Task: estimate the ML-r²SCAN with HSE06 band edges result for nitrogen at the oxygen position in BaGeTeO₆ (space group P312) (remark: further charges may be stable).
Answer: (+/0) CTL above the VBM 1.40 eV

Task: estimate the ML-r²SCAN+U result for RaCrP₂O₈ (space group C2/m).
Answer: average electron effective mass 2.26 m0

Q: What does ML-PBEsol give for the (310) surface plane of Mn₄ScB₄ (space group P4₂/n)?
A: The work function is 4.41 eV.

Q: What does ML-r2SCAN give for crystalline MoTiN₂ on an a-HfO₂ substrate (remark: a learned potential made the glass)?
A: The rigid work of separation is 1.99 J m-2.